Source of all values: a machine-learned model estimating the named method's output, not calculations or measurements. Some random noise has been added.

We report the ML-predicted r2SCAN interfacial work of separation (both surfaces relaxed, impurity retained by the one that binds it more strongly) for a layer of Pt(001) on a substrate of ZnO(10-10) (wurtzite structure) with 7.2 atoms of S per square nanometre sandwiched between them (remark: not checked against measurements) as 0.3 J/m².
Note that the ML-predicted HSE06 pairwise binding energy for a pair of adjacent defects in InGaAs2 (P-4m2) comprising the Se_As substitutional defect and Li occupying one Ga site (remark: all defects neutral) is 1.81 eV.
The segregation energy per dopant atom that ML-predicted r2SCAN assigns to one Ru atom in an interstitial position at the interface of Si(110) with an overlayer of Pd2Ga (remark: an idealized interface) is about -2.04 eV.
System: amorphous Al0.6Ti0.4O1.7 on Si(001) with Te occupying one Si site at the interface (remark: an idealized interface; a learned potential made the glass); functional: ML-predicted r2SCAN; solute segregation energy (energy with the dopant at its preferred interface site less that with it in the semiconductor): -1.20 eV.
ML-predicted HSE06 defect-defect binding energy for Ru at an interstitial site directly beside In on a host lattice site in Si (remark: all defects neutral): 1.5 eV.
For reference, the ML-predicted HSE06 neutral complex binding energy for the nearest-neighbour pair of substitutional As on the Ge site and a single Ru atom replacing Ge in SiGe is 1.25 eV.
The neutral-pair binding energy for a single H interstitial immediately neighbouring H at an interstitial site in zinc-blende GaAs, according to ML-predicted HSE06, is 2.1 eV.
As for the Mo interstitial at the interface that Ge(110) forms with CaSi (remark: an idealized interface), the bulk-to-interface transfer energy (dopant energy at the best interface site minus that in the semiconductor) with ML-predicted r2SCAN comes out at -1.1 eV.
The ML-predicted HSE06 result for the defect-defect binding energy of the first-neighbour pair formed by an extra S atom between lattice sites and Al at an interstitial site in AlN (remark: all defects neutral) is 4.0 eV.
The ML-predicted HSE06 number for the pair binding energy (energy of the isolated neutral defects minus that of the neutral pair) of litharge-type SnO containing Si occupying one O site and the Fe_Sn substitutional defect as nearest neighbours is 0.21 eV.
Turning to the Na interstitial paired with O at an interstitial site at nearest-neighbour distance in SiGe, the ML-predicted HSE06 binding energy (neutral pair relative to its separate neutral parts, positive if bound) amounts to 1.0 eV.
For the NiAl(110)/YOF(0001) (rhombohedral oxyfluoride structure) stack with 10.1 atoms of S per square nanometre between the layers (remark: this method failed a lab check: a work of adhesion's change between two substrates), the relaxed separation energy per unit area expected from ML-predicted r2SCAN+rVV10 is 0.31 J/m².
